A fitted model's guesses for materials that may not exist (not first-principles results).

a-Ge0.87Ti0.13O1.08N0.61; an ML model of a learned potential; density 3.91 g/cm³
amorphous Te60Mg40 oxynitride with 5% N; an ML model of a learned potential; density 4.30 g/cm³
a-ZnO-Y2O3 (molar ratio 85.7:14.3); an ML model of a learned potential; density 4.47 g/cm³
a-Se73Ge11Al10Ga6; an ML model of a learned potential; density 4.03 g/cm³
a-La2O3-SiO2 (molar ratio 36.1:63.9); an ML model of a learned potential; density 4.70 g/cm³
a-Al0.54Si0.46O0.88N0.56; an ML model of a learned potential; density 2.84 g/cm³
a-Te56Se28Sb16; an ML model of a learned potential; density 5.58 g/cm³
amorphous La2O3/MgO-doped SiO2 (8.7 mol% La2O3 and 5.4 mol% MgO); an ML model of a learned potential; density 2.90 g/cm³
a-La2O3-SiO2-Y2O3-TiO2 (molar ratio 48.4:30.6:12.9:8.1); an ML model of a learned potential; density 5.35 g/cm³
a-Sr0.5Si0.29Ta0.21O0.85N0.5; an ML model of a learned potential; density 4.86 g/cm³
a-Si0.97Mg0.03O1.53N0.29; an ML model of a learned potential; density 2.39 g/cm³
a-S81Sc13As6; an ML model of a learned potential; density 2.36 g/cm³
amorphous Si57Sc43 oxide; an ML model of a learned potential; density 2.81 g/cm³
a-SrO-Y2O3-Sc2O3-GeO2 (molar ratio 49.7:15.9:11.5:22.9); an ML model of a learned potential; density 4.35 g/cm³
a-SiO2-TiO2-Y2O3 (molar ratio 54.1:37.8:8.1); an ML model of a learned potential; density 3.25 g/cm³
a-Se47Si22Te18Ga13; an ML model of a learned potential; density 3.87 g/cm³
a-SiO2-Al2O3-TiO2 (molar ratio 70.7:22:7.3); an ML model of a learned potential; density 2.39 g/cm³
amorphous La59S36Al5 oxynitride with 37% N; an ML model of a learned potential; density 5.35 g/cm³
a-SiO2-Sc2O3-TiO2 (molar ratio 71.4:9.9:18.7); an ML model of a learned potential; density 2.58 g/cm³
a-Te47Ga38Sb15; an ML model of a learned potential; density 5.31 g/cm³
a-S78Ge16As6; an ML model of a learned potential; density 2.32 g/cm³
amorphous Mg56Si35Ti9 oxynitride with 36% N; an ML model of a learned potential; density 2.96 g/cm³
a-Si0.91Al0.09O1.08N0.58; an ML model of a learned potential; density 2.61 g/cm³
a-SiO2-Y2O3-TiO2 (molar ratio 71.9:19.8:8.4); an ML model of a learned potential; density 3.29 g/cm³
amorphous Sb8Si92; an ML model of a learned potential; density 3.96 g/cm³
a-Si0.76Al0.24O0.98N0.6; an ML model of a learned potential; density 2.70 g/cm³
amorphous Si53Mg47 oxynitride with 12% N; an ML model of a learned potential; density 2.68 g/cm³
a-Ga0.38Ta0.35La0.27O1.49N0.24; an ML model of a learned potential; density 6.09 g/cm³
a-Se82Sn11S7; an ML model of a learned potential; density 4.08 g/cm³
a-Al2O3-SiO2 (molar ratio 34.2:65.8); an ML model of a learned potential; density 2.49 g/cm³
a-SiO2-Al2O3-MgO (molar ratio 62.7:20.5:16.9); an ML model of a learned potential; density 2.48 g/cm³
a-MgO-La2O3-SiO2 (molar ratio 58.7:25:16.2); an ML model of a learned potential; density 4.65 g/cm³